Surrogate-model predictions

crystal  functional  work per unit area to separate the interface into two free surfaces [J/m²]
tetragonal CuAu(001) with a trigonal Ag₂F(01-11) overlayer  estimated r²SCAN+rVV10  2.31
P63/mmc Zr(10-10) on I4/mcm Mo5Si3(100)  estimated r²SCAN+rVV10  4.37